Estimates from a network trained on simulations for real and hypothetical materials (not simulated directly)

When Am15Pr5Te12 in P-31m is calculated with ML-r²SCAN (remark: 4f levels left out), the predicted band gap with spin-orbit coupling is 0.0 eV.

When Fe2Ni9Pd9Ti4 in P4/mmm is calculated with ML-r²SCAN, the predicted band gap with spin-orbit coupling is 0.0 eV.

We ran ML-r²SCAN on AuCa2Sn3 in Fmmm and found that its predicted band gap with spin-orbit coupling is 0.0 eV.

When Ba2InNaTe3 in P-3m1 is calculated with ML-HSE, the predicted band gap with spin-orbit coupling is 1.6 eV.